{"compound": "hexagonal ZnO(10-10) with a cubic SrMg(100) overlayer", "method": "ML-r2SCAN+rVV10 with HSE06 band edges", "remark": "this method failed a lab check", "barrier height Φ_Bn [eV]": -0.23}
{"compound": "In2S2Te", "space_group": "Cc", "system": "F substituting for In", "method": "ML-r2SCAN with HSE06 band edges", "remark": "further charges may be stable", "(+1/0) defect level above the top of the valence band [eV]": 0.56}
{"compound": "amorphous Hf-Ta-Ge-O (cation ratio Hf:Ta:Ge = 42:36:22)", "method": "ML-r2SCAN with HSE06's shift", "remark": "a learned potential made the glass; this method failed a lab check", "predicted Tauc gap [eV]": 4.99}
{"compound": "Hf5Si3 on AlGaN2(000-1)", "method": "ML-r2SCAN with HSE06 band edges", "remark": "this method failed a lab check", "barrier height Φ_Bn [eV]": 1.64}
{"compound": "amorphous Te-Fe-Ti (32 at.% Fe and 26 at.% Ti, balance Te)", "method": "ML-r²SCAN", "remark": "a learned potential made the glass", "per-atom formation energy [eV per atom]": -0.17}
{"compound": "F6MoNi", "space_group": "R-3", "method": "ML-r2SCAN+U", "electron effective mass m* [m₀]": 25.3}
{"compound": "amorphous Hf-C (28 at.% C, balance Hf, mass density 2.266 g cm⁻³)", "method": "ML-r2SCAN+rVV10", "remark": "a learned potential made the glass", "Young's modulus E [GPa]": 139}
{"compound": "AgHg2AlO4", "space_group": "Pnnm", "system": "Mg on Al's site", "method": "ML-r2SCAN with HSE06 band edges", "remark": "further charges may be stable", "(0/-1) defect level above the top of the valence band [eV]": 0.59}
{"compound": "HfTi2O6", "space_group": "Pbcn", "system": "O migration by the vacancy mechanism, charge: 2, path: the easiest", "method": "ML-HSE06 on a learned potential's paths", "diffusion barrier [eV]": 0.78}
{"compound": "CuMo4Th", "space_group": "Cmcm", "method": "ML-r²SCAN", "ΔH_f [eV per atom]": 0.08}
{"compound": "amorphous Sb56Ge44", "method": "ML-r²SCAN", "remark": "a learned potential made the glass", "total dielectric constant (electronic + ionic)": 32.2}
{"compound": "a-SiO2/a-HfO2 (oxide layer: 75% Tl + 25% In)", "method": "ML-r²SCAN", "remark": "a learned potential made the glass; this method failed a lab check; the HfO2 is largely crystalline", "threshold voltage shift [V]": -1.008}
{"compound": "CoF6SnZn", "space_group": "C2/c", "method": "ML-HSE", "predicted band gap E_g [eV]": 4.40}
{"compound": "Mo2N4Zn3", "space_group": "P3m1", "method": "ML-r²SCAN", "K_0 [GPa]": 214}
{"compound": "amorphous Ca-Mg-Sn (37 at.% Mg and 20 at.% Sn, balance Ca)", "method": "ML-r²SCAN", "remark": "a learned potential made the glass; the modulus is about 15% above a fully relaxed glass's", "Young's modulus E [GPa]": 32.8}
{"compound": "ErS on SiGe(001)", "method": "ML-r2SCAN with HSE06 band edges", "remark": "this method failed a lab check; 4f levels left out", "barrier height Φ_Bn [eV]": 0.78}